Rough figures, taken from calculations and perturbed at random

3C-SiC, nearest-neighbor pair of a P_Si substitution and oxygen at a carbon site
functional: approximate HSE06
transition level below conduction band (+2/+1): 1.38 eV

monoclinic HfO2 (P21/c), substitutional Sn on the Hf site and the Y_Hf substitutional defect side by side
functional: approximate HSE06
defect-pair binding energy for Sn_Hf(0) + Y_Hf(0) → Sn_Hf–Y_Hf(0): 0.65 eV

wurtzite GaN (P63mc), C at a Ga site beside substitutional Al on the Ga sublattice
functional: approximate HSE06
energy gain upon Al_Ga(0) + C_Ga(+1) → Al_Ga–C_Ga(+1): -0.12 eV

monoclinic ZrO2, Ge on Zr's site next to Sc on Zr's site
functional: approximate HSE06
(0/-1) level measured from the valence band maximum: 1.38 eV

wurtzite ZnO, Zr_int, q = +4
functional: approximate r2SCAN
remark: In r2SCAN another form that isn't compact lies up to 0.4 eV below the one that the barrier counts from
kinetic barrier to long-range diffusion (within the (0 0 1) plane): 1.68 eV

A-type La2O3, substitutional F on the O site immediately neighbouring the N-on-O substitution
functional: approximate HSE06
remark: the host may rearrange around F_O–N_O(+5); F_O–N_O(+5) may not be converged; F_O–N_O(+3) has rearranged away from the named sites; the host may rearrange around F_O–N_O(+3)
thermodynamic charge transition level (+5/+3) from the valence band: 1.96 eV

θ-Al2O3, one Ga atom in place of a host Al atom and a single Mg atom replacing Al on neighbouring sites
functional: approximate HSE06
depth of the +1/0 level below the CBM: 6.02 eV